Surrogate-model predictions

Within ML-predicted HSE06, interstitial ruthenium diffusion in HfO2 (Pca21) (polar orthorhombic, charge +1) is found to have a long-range migration barrier of 2.54 eV.